A fitted model's guesses for real and hypothetical materials.

We ran ML-r2SCAN on RhAg8Zn2 [C2/m] and found that its ε_2 at 1.25 eV excluding the intraband (Drude) term is 25.6. We ran ML-r2SCAN on Sr2Au6In [P-3m1] and found that its ε_2 at 1.25 eV excluding the intraband (Drude) term is 31.7. When Sr4Ir2AuGa [R-3m] is calculated with ML-r2SCAN, the ε_2 at 1.25 eV excluding the intraband (Drude) term is 12.5. We ran ML-r2SCAN on La5Ni11 [R3m] and found that its ε_2 at 1.25 eV excluding the intraband (Drude) term is 37.4. We ran ML-r2SCAN on SrSi2Ni [Cmcm] and found that its ε_2 at 1.25 eV excluding the intraband (Drude) term is 15.2. When Ba2Au3SnBi4 [P-4m2] is calculated with ML-r²SCAN+rVV10, the ε_2 at 1.25 eV excluding the intraband (Drude) term is 21.5. We ran ML-r2SCAN on LaPd3Si [Cm] and found that its ε_2 at 1.25 eV excluding the intraband (Drude) term is 27.8. We ran ML-r2SCAN on La2Cr2Ni26Sn3Sb7 [C222] and found that its ε_2 at 1.25 eV excluding the intraband (Drude) term is 38.7. When Pd7CaZn2 [I4/mmm] is calculated with ML-r2SCAN, the ε_2 at 1.25 eV excluding the intraband (Drude) term is 28.2. We ran ML-r2SCAN on CePu4Ni3 [P4/mbm] and found that its ε_2 at 1.25 eV excluding the intraband (Drude) term is 45.9. We ran ML-r2SCAN on Ca4AcCl6 [C2/m] and found that its ε_2 at 1.25 eV excluding the intraband (Drude) term is 4.43. When In7Ge3 [P2/m] is calculated with ML-r2SCAN, the ε_2 at 1.25 eV excluding the intraband (Drude) term is 55.0. We ran ML-r2SCAN on Sr2In14Co21Rh8 [Cmmm] and found that its ε_2 at 1.25 eV excluding the intraband (Drude) term is 32.0. When YbNiB4 [Pbam] is calculated with ML-r2SCAN, the ε_2 at 1.25 eV excluding the intraband (Drude) term is 21.6. When Sc10Al3Rh2Au40 [Immm] is calculated with ML-r2SCAN, the ε_2 at 1.25 eV excluding the intraband (Drude) term is 30.2. When TiPtZnIn [F-43m] is calculated with ML-r2SCAN, the ε_2 at 1.25 eV excluding the intraband (Drude) term is 31.1. When Cr3Fe3Co5Pd6 [Fmmm] is calculated with ML-r2SCAN, the ε_2 at 1.25 eV excluding the intraband (Drude) term is 41.6. We ran ML-r2SCAN on SrIn(BO3)2 [C2/c] and found that its ε_2 at 1.25 eV excluding the intraband (Drude) term is 1.98. When Cr3GeN [P-421m] is calculated with ML-r2SCAN, the ε_2 at 1.25 eV excluding the intraband (Drude) term is 26.1. When HfNiCoZn [Pmmm] is calculated with ML-r2SCAN, the ε_2 at 1.25 eV excluding the intraband (Drude) term is 26.1. We ran ML-r2SCAN on ScGd2Ga3 [Cmmm] and found that its ε_2 at 1.25 eV excluding the intraband (Drude) term is 35.8. We ran ML-r²SCAN+U on PdTiO2 [P-3m1] and found that its ε_2 at 1.25 eV excluding the intraband (Drude) term is 11.6. When Sb2AsP [Pm] is calculated with ML-r²SCAN+rVV10, the ε_2 at 1.25 eV excluding the intraband (Drude) term is 41.2. When TiNb3Sn2PSe6 [Pmma] is calculated with ML-r2SCAN, the ε_2 at 1.25 eV excluding the intraband (Drude) term is 12.0. When Ca2NiV7 [P-4m2] is calculated with ML-r2SCAN, the ε_2 at 1.25 eV excluding the intraband (Drude) term is 34.3. When SrScGa [P4/nmm] is calculated with ML-r2SCAN, the ε_2 at 1.25 eV excluding the intraband (Drude) term is 19.1. We ran ML-r2SCAN on SrLaMg11Ga7Cu6 [C2/m] and found that its ε_2 at 1.25 eV excluding the intraband (Drude) term is 42.5. When Fe2ZrBaCu2Sb3 [Amm2] is calculated with ML-r2SCAN, the ε_2 at 1.25 eV excluding the intraband (Drude) term is 19.1. When Pd6Zn5 [C2/m] is calculated with ML-r2SCAN, the ε_2 at 1.25 eV excluding the intraband (Drude) term is 23.7. We ran ML-r2SCAN on SrCoSi3 [I4mm] and found that its ε_2 at 1.25 eV excluding the intraband (Drude) term is 33.1. When CaLa5Ga6 [Cmmm] is calculated with ML-r2SCAN, the ε_2 at 1.25 eV excluding the intraband (Drude) term is 42.3. We ran ML-r2SCAN on Nb2Zn9Mo4Au3 [C2/m] and found that its ε_2 at 1.25 eV excluding the intraband (Drude) term is 32.0.